Crystal, Symmetry, Functional, Estimated band-gap energy [eV]
KS2 (dipotassium tetrasulfide), "I-42d, no. 122", ML-DFT-HSE06, 3.08
LiAgAl2S4, Pc, ML-DFT-HSE06, 4.10
C2CaO6Sn, "R-3, no. 148", ML-DD-RSH-CAM with spin-orbit coupling, 6.20
B3Cs2N3Sb2Te6, "P3, no. 143", ML-DFT-HSE06, 1.01